Estimates for ideal, clean interfaces

| compound | method | remark | work per unit area to separate the interface into two free surfaces [J m-2] |
|---|---|---|---|
| C2/m Y₂Si₂O₇(110) grown on P2₁/c HfO₂(111) | ML-predicted r2SCAN+rVV10 | - | 1.57 |
| R-3m SrZrN2(10-14) on P4/mbm KAlF4(001) | ML-predicted r2SCAN+rVV10 | - | 0.44 |
| I4/mmm NbGa₃(001) grown on I4̄2d MgSiAs₂(101) | ML-predicted r2SCAN+rVV10 | this method failed a lab check: work of separation | 1.71 |
| Amm2 BaTiO₃(100) grown on Pm3̄m SrZrO₃(100) | ML-predicted r2SCAN+rVV10 | - | 3.13 |
| Fm3̄m YH₂(111) grown on Im3̄m Li(111) | ML-predicted r2SCAN+rVV10 | - | 0.9 |
| Fd3̄m ZrMo₂(100) grown on Fd3̄m MgSc₂S₄(100) | ML-predicted r2SCAN+rVV10 | this method failed a lab check: work of separation | 2.82 |
| C2/m CoGe(001) grown on I4̄2d CuAlTe₂(103) | ML-predicted r2SCAN+rVV10 | this method failed a lab check: work of separation | 2.07 |
| I-42d MgGeP2(001) on P-4m2 Si3Ge(110) [diamond structure (100)] | ML-predicted r2SCAN+rVV10 | - | 2.24 |
| P63/mmc K3P(10-10) on P-3m1 TiS2(0001) | ML-predicted r2SCAN+rVV10 | - | 0.79 |
| P3̄m1 Ta₂C(0001) grown on Pm3̄m HoTl(100) | ML-predicted r2SCAN+rVV10 | - | 3.43 |
| I4/mcm Ta₅Si₃(110) grown on P6̄m2 WC(112̄0) | ML-predicted r2SCAN+rVV10 | - | 4.78 |
| Pm-3m LuMg(110) on I4/mmm In(001) | ML-predicted r2SCAN+rVV10 | - | 1.96 |
| I4/mcm TiSb₂(112) grown on Fm3̄m LaMg₃(111) | ML-predicted r2SCAN+rVV10 | - | 2.37 |
| Fm3̄m MgO(100) grown on P6̄m2 InSe(0001) | ML-predicted r2SCAN+rVV10 | - | 0.3 |
| Pm-3m ThTe(111) on P4/mmm MnAl(001) | ML-predicted r2SCAN+rVV10 | - | 2.57 |
| Fm-3m Li3Sb(110) on I4/mmm Sr3Ti2O7(001) | ML-predicted r2SCAN+rVV10 | - | 0.89 |